Estimates, from a fitted model

For each compound: ML-estimated Debye temperature Θ_D [K]; ML-estimated formation enthalpy [eV per atom]; ML-estimated shear modulus [GPa]
LaAl2Pd5: 314 -0.90 54
MgCu2SnS2Se2: 263 -0.67 22
Mg2Pd3B: 296 -0.59 46
La0.08Eu0.92Zn2: 204 -0.35 21
CsGa3Se5: 179 -0.96 13
Mo5Sn2Al: 405 -0.10 100
W0.06Ta0.94SbO4: 346 -2.36 53
GeB4: 893 -0.03 140
YbAl: 248 -0.41 32
SrNiCl4: 225 -1.87 13
ZrGe: 416 -0.92 75
Na2Cr3Sb3: 200 -0.23 19
CsCo2As2: 247 -0.41 31
Zr5Si2.23P0.77: 390 -1.03 90
LuAl2Ni5: 385 -0.57 71
TlIr: 171 0.24 42
Sb3Pd5: 194 -0.51 25
La2Ir2O7: 391 -2.30 66
DyTaTiVPt: 248 -0.47 50
Lu2Cr2C3: 411 -0.45 90
LuNi6Sn6: 314 -0.37 58
VZnP2O7 (space group P21/c): 520 -2.46 53
Ca0.15Sr0.85Pd3P: 231 -0.84 42
Nd2Zr2Ge2O11: 473 -3.20 65